Throughout this document, values are a machine-learned model's estimates of what the named functional would produce, not calculations or measurements. Some random noise has been added.

Note that the surrogate HSE06 pair binding energy (neutral charge states, negative if unbound) for Ta substituting for Ge paired with the Si vacancy at nearest-neighbour distance in SiGe is 2.81 eV.
In this work, the interstitial detachment energy (cost of moving the added interstitial far from the cluster, all species neutral) for a vacancy with two P on neighbouring lattice sites in germanium with the Ni_i defect attached at the surrogate HSE06 level is about 3.2 eV.
With the surrogate HSE06 functional, the defect-defect binding energy for Ta substituting for Ge paired with Re occupying one Ge site at nearest-neighbour distance in Ge (remark: all defects neutral) works out to 2.2 eV.
Result for the nearest-neighbour configuration of Cl occupying one Ge site and one Cd atom in place of a host Ge atom in Ge (remark: all defects neutral), surrogate HSE06 level, defect-pair binding energy: 1.9 eV.
With exchange and correlation described by surrogate HSE06, the interstitial-to-cluster binding energy for the vacancy-dopant cluster C2V in Ge (Fd-3m) with a single Ta interstitial attached (remark: all defects neutral) is 5.48 eV.
In the case of Au on the Si sublattice as a nearest neighbour of an extra Fe atom between lattice sites in SiGe, ordered as zinc blende (the real alloy is random) (remark: all defects neutral), the pair binding energy from surrogate HSE06 is 1.1 eV.
